Estimated by a model fitted to DFT

surrogate r2SCAN+rVV10 predicts that hexagonal Cr2AlC(0001) on body-centered cubic Nb(111) has an interfacial work of separation of 4.31 J m-2.
surrogate r2SCAN+rVV10 gives hexagonal Sr(0001) on hexagonal Dy(10-10) an interfacial work of separation of 1.2 J m-2.
surrogate r2SCAN+rVV10 predicts that CsCl-type TbMg(110) on cubic KCl(110) (remark: this method failed a lab check: work of separation) has an interfacial work of separation of 0.43 J m-2.
surrogate r2SCAN+rVV10 predicts that cubic HoTl(100) on C49 ZrSi2(010) has an interfacial work of separation of 3.68 J m-2.
surrogate r2SCAN+rVV10 gives C2/m TaSb2(20-1) on Cmcm CaAg(111) an interfacial work of separation of 1.64 J m-2.
surrogate r2SCAN+rVV10 predicts that L12-ordered CuAu3(100) on tetragonal SrO2(001) (remark: this method failed a lab check: work of separation) has an interfacial work of separation of 0.77 J m-2.
surrogate r2SCAN+rVV10 gives hexagonal NiSb(0001) on body-centered cubic K(111) an interfacial work of separation of 1.01 J m-2.
surrogate r2SCAN+rVV10 gives Al(111) bonded to polar orthorhombic hafnia-type ZrO2(100) (remark: this method failed a lab check: a work of adhesion's change between two substrates) an interfacial work of separation of 1.26 J m-2.
surrogate r2SCAN+rVV10 gives scheelite-type CaWO4(001) on B1 HoN(100) an interfacial work of separation of 0.78 J m-2.
surrogate r2SCAN+rVV10 predicts that hexagonal NbSe2(0001) on tetragonal CsAgO(110) (remark: this method failed a lab check: work of separation) has an interfacial work of separation of 0.45 J m-2.
surrogate r2SCAN+rVV10 predicts that cubic Fe4N(111) on B2 HoHg(110) has an interfacial work of separation of 3.1 J m-2.
surrogate r2SCAN+rVV10 gives tetragonal Mo5Si3(100) on cubic ScN(100) (remark: this method failed a lab check: work of separation) an interfacial work of separation of 2.16 J m-2.
surrogate r2SCAN+rVV10 gives cubic TmAu(111) on hexagonal C(0001) an interfacial work of separation of 1.14 J m-2.
surrogate r2SCAN+rVV10 predicts that tetragonal CoSn2(101) on tetragonal KAlF4(001) (remark: this method failed a lab check: work of separation) has an interfacial work of separation of 0.16 J m-2.
surrogate r2SCAN+rVV10 gives tetragonal Nb3B2(100) on tetragonal PbClF(001) (remark: this method failed a lab check: work of separation) an interfacial work of separation of 1.43 J m-2.
surrogate r2SCAN+rVV10 predicts that Fm-3m Al(110) on P-31m Ta2N(10-10) has an interfacial work of separation of 3.32 J m-2.
surrogate r2SCAN+rVV10 gives Pm-3m YbHg(110) on Pnma LaYO3(001) (remark: this method failed a lab check: work of separation) an interfacial work of separation of 1.66 J m-2.
surrogate r2SCAN+rVV10 predicts that monoclinic ZrTe3(001) on cubic NaF(100) (remark: this method failed a lab check: work of separation) has an interfacial work of separation of 0.19 J m-2.
surrogate r2SCAN+rVV10 gives body-centered cubic W(110) on tetragonal ZnF2(100) (remark: this method failed a lab check: work of separation) an interfacial work of separation of 2 J m-2.
surrogate r2SCAN+rVV10 predicts that Ga(010) on W5Si3(101) (W5Si3 structure) (remark: this method has passed no lab check, and failed one on pairs that react) has an interfacial work of separation of 2.97 J m-2.
surrogate r2SCAN+rVV10 gives Cmc21 Bi2SiO5(110) on Cmc21 Bi2GeO5(110) an interfacial work of separation of 1.77 J m-2.
surrogate r2SCAN+rVV10 predicts that hexagonal AuSn(10-10) on tetragonal Hf3Si2(100) has an interfacial work of separation of 2.68 J m-2.
surrogate r2SCAN+rVV10 predicts that orthorhombic perovskite BaTiO3(100) on cubic RbCl(100) has an interfacial work of separation of 0.49 J m-2.
surrogate r2SCAN+rVV10 predicts that Co2Si-type Ni2Ge(101) on α-Co2Si(101) has an interfacial work of separation of 5.22 J m-2.
surrogate r2SCAN+rVV10 gives P63/mmc Ho(10-11) on P6/mmm TaB2(0001) an interfacial work of separation of 4.28 J m-2.
surrogate r2SCAN+rVV10 predicts that cubic LuPd(110) on tetragonal AgYTe2(100) (remark: this method failed a lab check: work of separation) has an interfacial work of separation of 1.39 J m-2.
surrogate r2SCAN+rVV10 gives Ir(001) bonded to Mg-terminated MgB2(0001) (remark: this method has passed no lab check, and failed one on pairs that react) an interfacial work of separation of 4.55 J m-2.
surrogate r2SCAN+rVV10 predicts that CrB-type TaB(111) on C49 ZrSi2(001) has an interfacial work of separation of 3.74 J m-2.
surrogate r2SCAN+rVV10 predicts that cubic FeCo(110) on cubic Ti2C(110) has an interfacial work of separation of 3.47 J m-2.
surrogate r2SCAN+rVV10 gives cubic NaBr(110) on cubic ZnSe(110) an interfacial work of separation of 0.63 J m-2.
surrogate r2SCAN+rVV10 predicts that hexagonal NiSb(10-11) on chalcopyrite CuAlTe2(001) (remark: this method failed a lab check: work of separation) has an interfacial work of separation of 1.28 J m-2.
surrogate r2SCAN+rVV10 gives orthorhombic BaPd(111) on hexagonal WC(11-20) an interfacial work of separation of 2.56 J m-2.